| Crystal | Space group | System | Method | Remark | Result |
|---|---|---|---|---|---|
| WTiCF₆ | P2₁ | - | ML-r2SCAN+U+rVV10 | - | energy of formation -2.64 eV per atom |
| RbKTe₅ | Cm | - | ML-r2SCAN+rVV10 | - | mean electron mass 0.220 electron masses |
| Fd-3m ZnGa2O4(100) on P43212 ZnP2(001) | - | - | ML-r2SCAN+rVV10 with HSE06 band edges | - | valence offset (film less substrate) -2.69 eV |
| Li₂CuP₂O₇ (lithium copper pyrophosphate) | C2/c | - | ML-HSE | - | estimated band gap 4.42 eV |
| Rb₂Se₃(110) on a molybdenum diselenide (0001) substrate | - | - | ML-r2SCAN+rVV10 with HSE06 band edges | - | valence offset (film less substrate) 0.41 eV |
| HfRhCo | Pnma | - | ML-r²SCAN | - | bulk modulus 182 GPa |
| Ba₂P₂S₆ (barium hexathiodiphosphate(IV)) | P2₁/c | (011) slab, from the bulk band edges | ML-HSE | - | ionization potential 6.11 eV |
| RbSrRhF6 | P-1 | (11-1) surface | ML-r²SCAN | - | ionization potential 5.45 eV |
| BaHgB₂O₅ | P3₁21 | - | ML-r²SCAN | - | static permittivity 9.0 |
| K₃VHg₄O₂F₁₂ | P2₁ | point defect Si_V | ML-HSE | further charges may be stable | transition level above valence band (0/-1) 1.42 eV |
| amorphous Fe71B20W9 | - | - | ML-r²SCAN | a learned potential made the glass | formation energy 0.10 eV/atom |
| Zn₂C(111) surface | Pnnm | - | ML-r²SCAN | - | work function 4.21 eV |
| Ti6VSi5 | P2/m | (001) surface | ML-r²SCAN | - | adsorption energy of OH by r2SCAN -2.17 eV |
| Li₂RhSiS₄ | Pc | point defect v_Li, in the growth limit that most favours this defect | ML-r2SCAN with HSE06 band edges | further charges may be stable | formation energy with Fermi level in mid gap 0.44 eV |
| Ba2MgAs2 | Cmc21 | - | ML-r2SCAN+rVV10 | - | hole mass 0.68 m_e |
| In₀.₀₆₂₅Al₀.₁₂₅Ga₀.₈₁₂₅As/In₀.₈₇₅Al₀.₁₂₅As₀.₃₁₂₅P₀.₆₈₇₅ heterojunction grown on CdSe₀.₇₅Te₀.₂₅(001) | - | - | ML-HSE06 with spin–orbit coupling | this method failed a lab check | electron barrier from the first layer into the second 0.18 eV |
| RuGa on top of silicon(110), with interfacial La | - | - | ML-r2SCAN with HSE06 band edges | this method failed a lab check | electron barrier 0.50 eV |
| Hf₆TaZn₅ | Cmmm | - | ML-r²SCAN | - | plasma frequency 2.69 eV |
| La₂O₂Te (lanthanum oxytelluride) | I4/mmm | point defect N_Te, in the growth limit that most favours this defect | ML-r2SCAN with HSE06 band edges | further charges may be stable | formation energy with Fermi level in mid gap 2.20 eV |
| Al₀.₆₈₇₅Ga₀.₃₁₂₅P/germanium heterojunction grown on GaP₀.₈₇₅Sb₀.₁₂₅(001) | - | - | ML-HSE06 with spin–orbit coupling | this method failed a lab check | electron barrier from the first layer into the second 0.26 eV |
| indium(110)/zirconium monogermanide (001) stack, fit 2 | - | - | ML-r2SCAN+rVV10 | this method failed a lab check | work of separation 1.63 J/m² |
| Au₅Sc | Pmma | - | ML-r²SCAN | - | shear modulus 26.1 GPa |
| Lu₄As₃Pd₂C₃ | P2₁ | - | ML-r²SCAN | - | estimated band gap 0.00 eV |
| InAs0.5625P0.4375/In0.5625Al0.1875Ga0.25As on In0.25Ga0.75As(001) | - | - | ML-HSE06 with spin–orbit coupling | this method failed a lab check | electron barrier from the first layer into the second 0.15 eV |